Learned estimates of DFT results for real and hypothetical materials (not simulated directly)

PtSe₂ monolayer/Al(100) / ML-r²SCAN+rVV10 with HSE06 band edges (remark: this method failed a lab check) / φ_Bn: 0.94 eV
monolayer SnSe2 on Ir(100) / ML-r²SCAN+rVV10 with HSE06 band edges (remark: this method failed a lab check) / φ_Bn: 0.27 eV
MoS₂ monolayer/Re(101̄0) / ML-r²SCAN+rVV10 with HSE06 band edges (remark: this method failed a lab check) / φ_Bn: 0.74 eV
ZrS₂ monolayer/Ni(111) / ML-r²SCAN+rVV10 with HSE06 band edges (remark: this method failed a lab check) / φ_Bn: 0.47 eV
SnS monolayer/NbS₂ / ML-r²SCAN+rVV10 with HSE06 band edges (remark: this method failed a lab check) / φ_Bn: 1.88 eV
PbI₂ monolayer/RuO₂(110) / ML-r²SCAN+rVV10 with HSE06 band edges (remark: this method failed a lab check) / φ_Bn: 1.17 eV
MoS₂ monolayer/NbS₂ / ML-r²SCAN+rVV10 with HSE06 band edges (remark: this method failed a lab check) / φ_Bn: 1.74 eV
GaS monolayer/Ag(111) / ML-r²SCAN+rVV10 with HSE06 band edges (remark: this method failed a lab check) / φ_Bn: 0.46 eV
α-In₂Se₃ monolayer (tetrahedral In down)/Al(110) / ML-r²SCAN+rVV10 with HSE06 band edges (remark: this method failed a lab check) / φ_Bn: 0.15 eV
SnSe₂ monolayer/Ca₂N / ML-r²SCAN+rVV10 with HSE06 band edges (remark: this method failed a lab check) / φ_Bn: 0.00 eV
ZrSe₂ monolayer/Os(0001) / ML-r²SCAN+rVV10 with HSE06 band edges (remark: this method failed a lab check) / φ_Bn: 0.39 eV
h-BN monolayer/Mg(0001) / ML-r²SCAN+rVV10 with HSE06 band edges (remark: this method failed a lab check) / φ_Bn: 2.53 eV
MoSSe monolayer (S side down)/HfSiS / ML-r²SCAN+rVV10 with HSE06 band edges (remark: this method failed a lab check) / φ_Bn: 0.48 eV
WSi₂N₄ monolayer/HfN(100) / ML-r²SCAN+rVV10 with HSE06 band edges (remark: this method failed a lab check) / φ_Bn: -0.02 eV
WSSe monolayer (S side down)/PtTe₂ / ML-r²SCAN+rVV10 with HSE06 band edges (remark: this method failed a lab check) / φ_Bn: 0.44 eV
monolayer GaSe on NiAl(110) / ML-r²SCAN+rVV10 with HSE06 band edges (remark: this method failed a lab check) / φ_Bn: 1.03 eV